These calculated values have been blurred a little, so none is exact

At the approximate HSE06 hybrid DFT level, Al on Ga's site next to a vacancy of Ga in wurtzite GaN [P63mc] shows a pairing energy (energy cost of separating the pair) for Fermi energy at the valence band edge of 0.29 eV.

According to approximate HSE06 hybrid DFT, a defect pair of C substituting for N and Mg substituting for Al in 2H-AlN has a pairing energy (energy cost of separating the pair) for neutral pair from neutral constituents of 1.24 eV.

At the approximate HSE06 hybrid DFT level, a defect pair of Ga on the As site and Si substituting for As in zinc-blende GaAs shows a pairing energy (energy cost of separating the pair) for Ga_As[+] + Si_As[−] → (Ga_As-Si_As)[0] of 0.13 eV.

At the approximate HSE06 hybrid DFT level, a defect pair of Mg substituting for Hf and S substituting for O in baddeleyite-type HfO2 shows a pairing energy (energy cost of separating the pair) for Mg_Hf[2−] + S_O[2+] → (Mg_Hf-S_O)[0] of 2.17 eV.

At the approximate HSE06 hybrid DFT level, a defect pair of Si substituting for Y and Si substituting for Y in cubic Y2O3 (remark: the host may rearrange around Si_Y–Si_Y(0)) shows a pairing energy (energy cost of separating the pair) for neutral pair from neutral constituents of 1.66 eV.

According to approximate HSE06 hybrid DFT, a defect pair of C substituting for O and interstitial Li in β-Ga2O3 (remark: C_O–Li_i(+5) may not be converged; the host may rearrange around C_O–Li_i(+5)) has a pairing energy (energy cost of separating the pair) for C_O[4+] + Li_i[+] → (C_O-Li_i)[5+] of -1.64 eV.

According to approximate HSE06 hybrid DFT, a defect pair of Al substituting for Zr and Al substituting for Zr in m-ZrO2 (remark: the host may rearrange around Al_Zr–Al_Zr(+1); a lower state of Al_Zr–Al_Zr(+1) may be missing; the host may rearrange around Al_Zr(+1)) has a pairing energy (energy cost of separating the pair) for Al_Zr[0] + Al_Zr[+] → (Al_Zr-Al_Zr)[+] of 2.22 eV.

At the approximate HSE06 hybrid DFT level, a defect pair of substitutional S and interstitial F in diamond cubic Si shows a pairing energy (energy cost of separating the pair) for Fermi energy at the valence band edge of 0.67 eV.